Neural-network predictions for known or invented materials (not first-principles results)

RbBSiO4 (Pna2_1), V_O center | ML-r²SCAN with HSE06 band edges (remark: further charges may be stable) | (+/0) charge transition level above the VBM: 3.08 eV
Ca0.5Pb0.5Zr0.25Ti0.75O3/CaSnO3 heterostructure, (001) orientation, at the in-plane lattice constant of LSAT | an ML model of a dielectric-dependent hybrid+SOC (remark: this method failed a lab check) | conduction band step from Ca0.5Pb0.5Zr0.25Ti0.75O3 to CaSnO3: 0.78 eV
La7Sc7Ge2S10 (R3m) | ML-DFT (r2SCAN) | heat of formation: -1.94 eV/atom
Si3H14N2O11S2U (P2/c) | ML-r²SCAN+rVV10 | effective mass of holes: 10.1 mₑ
RuW/HfSiO4 stack | ML-DFT (r2SCAN) (remark: a learned potential made the glass; this method failed a lab check) | effective work function of the metal on the dielectric: 4.38 eV
SrPt2Ga3 (P6/mmm) | ML-DFT (r2SCAN) | estimated Eg: 0.00 eV
AgLi2VO4 (1 1 -1) surface (C2/c) | ML-DFT (r2SCAN) | surface energy: 0.52 J m⁻²
Ba3P2F4 (P2/c) | ML-DFT (r2SCAN) | incompressibility: 46.8 GPa
C13H11Br2NO (P-1) | ML-r²SCAN+rVV10 | incompressibility: 12.4 GPa
a-Ge13Se7Te80 | ML-r²SCAN with HSE06's shift (remark: a learned potential made the glass; this method failed a lab check) | estimated Tauc gap: 0.61 eV
Bi0.5La0.5LuO3/LaSc0.5Ga0.5O3 heterostructure, (001) orientation, at the in-plane lattice constant of KNbO3 | an ML model of a dielectric-dependent hybrid+SOC (remark: this method failed a lab check) | valence band step from LaGa0.5Sc0.5O3 to La0.5Bi0.5LuO3: 1.05 eV
amorphous Al55Ga38Zr7 oxide | ML-DFT (r2SCAN) (remark: a learned potential made the glass) | static relative permittivity εr: 10.5
Mo (Im-3m), dilute Ga solute | ML-DFT (r2SCAN) | enthalpy of solution from the pure element: -0.22 eV
BaLuHfAl5O12 (P2_1/c) | ML-r²SCAN0 | estimated Eg: 7.39 eV
cubic VH2(111)/tetragonal CdZnTe2(100) [zincblende (110)] interface | ML-r²SCAN+rVV10 with HSE06 band edges (remark: this method failed a lab check) | n-type barrier height: 0.58 eV
Rb4Ba3Ca2Cu3Se3F11 (P1) | ML-DFT (r2SCAN) | estimated Eg: 2.22 eV
Y5Si3 on 6H-SiC(000-1) | ML-r²SCAN with HSE06 band edges (remark: this method failed a lab check) | n-type barrier height: 1.73 eV
AcMgAl3 (I-4m2), (101) surface | ML-DFT (r2SCAN) | work function: 3.03 eV
R-3m LiRhO2(0001) on Pm-3m SrTiO3(110) | ML-r²SCAN+rVV10 with HSE06 band edges | valence band step from SrTiO3 to LiRhO2: 1.97 eV
MgNiZn (Imma), (031) surface | ML-DFT (r2SCAN) | surface energy: 1.52 J m⁻²
RbGe3As3 (Pnma), Ag on As's site | ML-r²SCAN+rVV10 with HSE06 band edges (remark: further charges may be stable) | (0/-) charge transition level above the VBM: 0.43 eV
InSb/Ga0.6875In0.3125P heterostructure, (001) orientation, at the in-plane lattice constant of GaP | ML-HSE06+SOC (remark: this method failed a lab check) | conduction band step from InSb to In0.3125Ga0.6875P: 0.85 eV
Ba12Rh4Se15S5 (Pmm2), V_Rh (q = 0) center, Rh-rich limit | ML-DFT (r2SCAN) | energy of formation: 1.15 eV
Bi2MgFeO6 (40-41) surface (R3) | ML-r²SCAN+U+rVV10 | surface energy: 0.95 J m⁻²
Rb4CdSi3Sb4P2 (C2) | ML-r²SCAN+rVV10, quasi-harmonic to first order | r2SCAN-calculated average linear thermal expansivity at T = 300 K: 19.3 ppm/°C
AgVOF4 (P2_1/c) | ML-DFT (r2SCAN) | effective mass of holes: 8.6 mₑ
W3Ir/HfO2 stack | ML-DFT (r2SCAN) (remark: a learned potential made the glass; this method failed a lab check) | effective work function of the metal on the dielectric: 4.01 eV
amorphous Si71Al12Y11B6 oxynitride with 45% N | ML-DFT (r2SCAN) (remark: a learned potential made the glass) | static relative permittivity εr: 7.9
Nb2O3 (P4/m) | ML-DFT (PBEsol) | electron-phonon resistivity at 300 K: 75 uOhm cm
LiSc3S4 (0001) surface (P6_3mc) | ML-r²SCAN+rVV10 | surface energy: 0.75 J m⁻²
a-As26Se74 | ML-r²SCAN+D3 (remark: a learned potential made the glass) | formation energy: 0.02 eV/atom
SrGa2Cl8 (P2/c) | ML-r²SCAN and r²SCAN+rVV10 | high-frequency dielectric constant: 2.70